AlV₂Cr₂BO₈ (R-3m) was studied in ML-r2SCAN meta-GGA, where its effective mass of electrons equals 6 mₑ.
Cs₆OS₂ (P-42₁c) was studied in ML-r²SCAN+rVV10, where its effective mass of electrons equals 0.4 mₑ.
NaZnInRhF₉ (P-1) was studied in ML-r²SCAN+rVV10, where its effective mass of electrons equals 3 mₑ.
Within ML-r2SCAN meta-GGA, TiSb₂O₇ (P1) is found to have an effective mass of electrons of 0.7 mₑ.
Within ML-r2SCAN meta-GGA, Ba₃AgSi₂O₈ (P3) is found to have an effective mass of electrons of 5 mₑ.
MgGe(PO4)2 (C2/c) was studied in ML-r2SCAN meta-GGA, where its effective mass of electrons equals 0.6 mₑ.
GdBi₃(BO₃)₄ (R32) was studied in ML-r²SCAN+U, where its effective mass of electrons equals 1.6 mₑ.
Within ML-r²SCAN+rVV10, the cesium zinc plutonium bromide CsZn₂PuBr₈ (R-3) is found to have an effective mass of electrons of 30 mₑ.